At the ML-r2SCAN level, V4Ru3YO12 (space group Im-3) shows a ρλ of 68 ×10⁻¹⁶ Ω m².